Estimates, from a fitted model

ML-estimated band gap energy [eV]:
Eu3V2Se3.6W0.4O16, 2.5
Na2Bi3SbO8, 2.7
Tl0.4K1.6Hg3Se4, 1.5
Ca0.67Cd0.33O, 4.1
K2RbScCl6, 5.3
Sr6Mn4TeO16, 1.7
Rb2Tl3Sb5Se3S7, 1.7
Ge3Bi2.3Pr0.7O10.5, 3.7
Mg2Ti2W4Se17S, 0.53
MgAl0.95Eu0.05BO4, 6.3
K2AlInTe4, 2.0
Cd2SiS4, 3.1
MnCd0.15Mg2.85Te4, 2.8
CaMg2P2, 2.1
KTaB2O6, 4.6
Ca2CuHSN3, 2.0